## Cu17In4Al28 in Pmn2_1, neutral Cu vacancy defect (v_Cu), Cu-rich
ML-r2SCAN results
formation energy E_f: 0.6 eV

## MgGa2SiP4 in P-1, neutral Ga vacancy, Ga-rich
ML-r2SCAN results
formation energy E_f: 4.4 eV

## ReLa2O5 in I4/m, neutral O vacancy defect (v_O), O-rich
ML-PBEsol results
formation energy E_f: 4.4 eV

## Ca2BiTaO6 in R3, neutral O vacancy, O-rich
ML-r²SCAN+U results
formation energy E_f: 5.0 eV